Calculated results with some random noise added

Within approximate HSE06, the Al–vacancy pair moving on the Cd sublattice in zincblende CdTe (F-43m) (charge state -1) is found to have an energy barrier for three-dimensional migration of 1.97 eV.